None of the values below was calculated or measured; each is a machine-learned estimate of what the named method would yield. Some random noise has been added.

Result for Mo on the Hf sublattice in the first coordination shell of substitutional Re on the Hf site in HfO2 (Pca21) (remark: all defects neutral), ML-HSE06 level, defect-pair binding energy: 0.7 eV.
Based on ML-HSE06, the defect binding energy (pair and separate parts all uncharged, positive means bound) for a defect pair in GaN with the Ti_i defect next to one C atom in an interstitial position is estimated at 2.9 eV.
With ML-HSE06, the pair binding energy (neutral charge states, negative if unbound) for a complex of the Ti_i defect and the O interstitial at nearest-neighbour separation in ZnS (F-43m) is 4.79 eV.
Result for the Bi-on-As substitution with one Ag atom in place of a host Al atom as its nearest neighbour in zinc-blende AlAs, ML-HSE06 level, binding energy (cost of moving the two defects far apart, all species neutral): 0.2 eV.
The ML-HSE06 prediction for the pair binding energy (energy of the isolated neutral defects minus that of the neutral pair) of Li at an interstitial site and one Sb atom in place of a host Te atom side by side in zinc-blende CdTe is about 1.6 eV.
The ML-HSE06 number for the neutral binding energy (referenced to the two isolated neutral defects, positive if pairing is favoured) of the first-neighbour pair formed by one Cr atom in an interstitial position and the H-on-As substitution in zinc-blende BAs is about 2.4 eV.
The entry for Sc occupying one Ga site and one B atom in place of a host Ga atom in adjacent positions in the GaSb lattice records the ML-HSE06 neutral-state binding energy as 0.5 eV.
The table lists the ML-HSE06 pair binding strength (energy by which the neutral pair lies below its separate neutral constituents) for Al substituting for Ti next to an interstitial Zr atom in rutile TiO2 as 4.2 eV.
Estimated complex binding energy (sum of the two neutral formation energies minus that of the neutral pair) for a complex of the Cr_i defect and a single Co atom replacing Sn at nearest-neighbour separation in SnO2 (ML-HSE06): 3.83 eV.
